ZnH26C22O8 (I4/mmm) was studied in ML-r2SCAN+rVV10, where its electron effective mass m* equals 5.6 m₀.
Sr3CoBP3N (Cc) was studied in ML-r2SCAN, where its electron effective mass m* equals 1.35 m₀.
sodium zinc orthosilicate (Na2ZnSiO4) (I-4) was studied in ML-HSE06 with spin-orbit coupling where it matters, where its electron effective mass m* equals 0.44 m₀.
Within ML-r2SCAN, barium metaniobate (BaNb2O6) (C2/m) is found to have an electron effective mass m* of 1.43 m₀.
ordered LaBr1.5Cl1.5 (R-3m) was studied in ML-r2SCAN+rVV10, where its electron effective mass m* equals 18.2 m₀.
Within ML-r2SCAN+rVV10, La2CuSbS5 (I-4) is found to have an electron effective mass m* of 1.01 m₀.
Within ML-r2SCAN+rVV10, UTlGaHg2Ge4Se4 (C2/c) is found to have an electron effective mass m* of 1.31 m₀.
SbH3Fe2O4F6 (Cc) was studied in ML-r2SCAN+rVV10, where its electron effective mass m* equals 17.3 m₀.
Cs3Na3Ti2P6N2O18 (P1) was studied in ML-r2SCAN+U, where its electron effective mass m* equals 31 m₀.
Sr6Zr3SiO14 (Fmm2) was studied in ML-r2SCAN, where its electron effective mass m* equals 0.79 m₀.
NbHTe2 (R3m) was studied in ML-r2SCAN+rVV10, where its electron effective mass m* equals 0.54 m₀.
Cs3RbPtTe (Pmc2_1) was studied in ML-r2SCAN+rVV10, where its electron effective mass m* equals 0.71 m₀.